Surrogate-model predictions

1. P6/mmm AlB2(0001) on Fm-3m Ir(110): ML-estimated r2SCAN+rVV10 work of separation 5.85 J/m²
2. Pn-3m Ag2O(100) on I-42m NiSi3P4(100): ML-estimated r2SCAN+rVV10 work of separation 2.32 J/m²
3. Im-3m W(111) deposited on Im-3m Nb(110): ML-estimated r2SCAN+rVV10 work of separation 4.86 J/m²
4. C2/m NbSb2(10-1) deposited on Pnma TiSi(001): ML-estimated r2SCAN+rVV10 work of separation 1.58 J/m²
5. Pm-3m Ti3AlN(111) deposited on Pm-3m TbHg(110): ML-estimated r2SCAN+rVV10 work of separation 2.92 J/m²
6. Im-3m Cr(100) on Im-3m Cs(111): ML-estimated r2SCAN+rVV10 work of separation 0.49 J/m²
7. Fm-3m CaF2(110) deposited on R-3 ZnSnF6(01-12): ML-estimated r2SCAN+rVV10 work of separation 0.39 J/m²
8. Fd-3m LaNi2(100) deposited on P21/m ZrTe3(001): ML-estimated r2SCAN+rVV10 work of separation 1.84 J/m²
9. Imm2 Cu2SnTe3(010) deposited on P4/mmm TiAlN2(001) [rock salt (100)]: ML-estimated r2SCAN+rVV10 work of separation 1.06 J/m²
10. Pnma NdRhO3(001) deposited on Amm2 BaTiO3(010): ML-estimated r2SCAN+rVV10 work of separation 2.61 J/m²
11. I4/m Ti4O5(101) deposited on P-3m1 CaCd2P2(10-11): ML-estimated r2SCAN+rVV10 (remark: this method failed a lab check: work of separation) work of separation 1.84 J/m²
12. Fm-3m YH2(111) deposited on R-3 Y6WO12(11-20): ML-estimated r2SCAN+rVV10 (remark: this method failed a lab check: work of separation) work of separation 0.83 J/m²
13. I4/mmm K2HgO2(001) deposited on Pnma Bi2S3(100): ML-estimated r2SCAN+rVV10 work of separation 0.26 J/m²
14. P63/mmc WSe2(0001) deposited on F-43m BAs(110): ML-estimated r2SCAN+rVV10 work of separation 0.33 J/m²
15. Cmcm V2B3(111) on Fm-3m InTe(100): ML-estimated r2SCAN+rVV10 work of separation 1.39 J/m²
16. Pbam Ti9Se2(010) deposited on Pm-3m TmMg(110): ML-estimated r2SCAN+rVV10 work of separation 2.26 J/m²
17. Pm-3m SmRh(100) deposited on P41212 Ti5Si4(001): ML-estimated r2SCAN+rVV10 work of separation 4.58 J/m²
18. Fm-3m NdTe(100) deposited on Pm-3m Ca3PN(110): ML-estimated r2SCAN+rVV10 (remark: this method failed a lab check: work of separation) work of separation 0.86 J/m²
19. F-43m TiNiSn(110) deposited on P-4m2 AlInAs2(100) [zincblende (110)]: ML-estimated r2SCAN+rVV10 work of separation 2.52 J/m²
20. Pnma Co2Si(101) on Pm-3m RbCaF3(100): ML-estimated r2SCAN+rVV10 (remark: this method failed a lab check: work of separation) work of separation 0.84 J/m²
21. P63/mcm Zr5Al3C(10-10) deposited on F-43m GaP(100): ML-estimated r2SCAN+rVV10 (remark: this method failed a lab check: work of separation) work of separation 2.54 J/m²
22. I4/mmm TiH2(112) deposited on I4/mmm TiGa3(001): ML-estimated r2SCAN+rVV10 work of separation 2.35 J/m²
23. Pm-3m NiAl(110) on C2/m Pt3Si(10-1): ML-estimated r2SCAN+rVV10 work of separation 3.29 J/m²
24. Immm Nb3B4(001) on P63/mmc Co(0001): ML-estimated r2SCAN+rVV10 work of separation 4.35 J/m²